Estimates for ideal, clean interfaces

Q: What does estimated r2SCAN+rVV10 give for CoPt(100) [P4/mmm] grown on HoRh(110) [Pm$\bar{3}$m]?
A: The work of interfacial separation is 4.03 J/m^2.

Q: What does estimated r2SCAN+rVV10 give for Fm-3m ErAs(100) on P-4m2 AlGaAs2(100) [zincblende (110)] (remark: this method failed a lab check: work of separation)?
A: The work of interfacial separation is 0.84 J/m^2.

Q: What does estimated r2SCAN+rVV10 give for R-3m PtTe(0001) on Pm-3m NiAl(110)?
A: The work of interfacial separation is 1.1 J/m^2.

Task: estimate the estimated r2SCAN+rVV10 result for TeO$_3$(01$\bar{1}$2) [R$\bar{3}$c] grown on MgCN$_2$(01$\bar{1}$2) [R$\bar{3}$m].
Answer: work of interfacial separation 1.29 J/m^2

Task: estimate the estimated r2SCAN+rVV10 result for ZrSiS(001) [P4/nmm] grown on Ta$_4$AlC$_3$(0001) [P6$_3$/mmc].
Answer: work of interfacial separation 2.35 J/m^2

Q: What does estimated r2SCAN+rVV10 give for NaBr(100) [Fm$\bar{3}$m] grown on MgI$_2$(0001) [P$\bar{3}$m1]?
A: The work of interfacial separation is 0.17 J/m^2.

Q: What does estimated r2SCAN+rVV10 give for Sc$_5$Ge$_3$(10$\bar{1}$0) [P6$_3$/mcm] grown on CaI$_2$(0001) [P$\bar{3}$m1] (remark: this method failed a lab check: work of separation)?
A: The work of interfacial separation is 0.34 J/m^2.

Task: estimate the estimated r2SCAN+rVV10 result for LiZnP(110) [F$\bar{4}$3m] grown on RuP$_2$(101) [Pnnm].
Answer: work of interfacial separation 1.48 J/m^2

Task: estimate the estimated r2SCAN+rVV10 result for RhSi(110) [P2$_1$3] grown on V$_3$Sb(110) [Pm$\bar{3}$n].
Answer: work of interfacial separation 5.31 J/m^2

Q: What does estimated r2SCAN+rVV10 give for Ti$_4$O$_5$(001) [I4/m] grown on LaSb(100) [Fm$\bar{3}$m]?
A: The work of interfacial separation is 1.43 J/m^2.

Q: What does estimated r2SCAN+rVV10 give for Fm-3m YB12(110) on Pnma CaTiO3(100) (remark: this method failed a lab check: work of separation)?
A: The work of interfacial separation is 2 J/m^2.

Q: What does estimated r2SCAN+rVV10 give for Cu(001) on SiO$_2$(001) (α-cristobalite structure) (remark: this method failed a lab check: a work of adhesion's change between two substrates)?
A: The work of separation (WoS) is 1.61 J/m^2.

Q: What does estimated r2SCAN+rVV10 give for Ta$_3$AlC$_2$(0001) [P6$_3$/mmc] grown on AlN(11$\bar{2}$0) [P6$_3$mc] (remark: this method failed a lab check: work of separation)?
A: The work of interfacial separation is 2.77 J/m^2.

Task: estimate the estimated r2SCAN+rVV10 result for LaAlO$_3$(10$\bar{1}$4) [R$\bar{3}$c] grown on HoN(100) [Fm$\bar{3}$m].
Answer: work of interfacial separation 1.11 J/m^2

Task: estimate the estimated r2SCAN+rVV10 result for Ba$_2$ZnAs$_2$(010) [Ibam] grown on PbS(100) [Fm$\bar{3}$m].
Answer: work of interfacial separation 0.66 J/m^2

Task: estimate the estimated r2SCAN+rVV10 result for Ru(0001) [P6$_3$/mmc] grown on V$_5$Si$_3$(110) [I4/mcm].
Answer: work of interfacial separation 5.69 J/m^2